According to ML-DFT (r2SCAN), orthorhombic Hf3HgC3 (space group #63) has a phonon-limited resistivity at 300 K of 29.1 μΩ cm.
According to ML-DFT (r2SCAN), tetragonal LaRuIn3 (space group #107) has a phonon-limited resistivity at 300 K of 40.9 μΩ cm.